# A fitted model's guesses for known or invented materials (not simulated directly)

ML-r²SCAN gives the a-Al2O3/crystalline MoHf interface (remark: a learned potential made the glass) a unrelaxed work of separation of 3.74 J/m².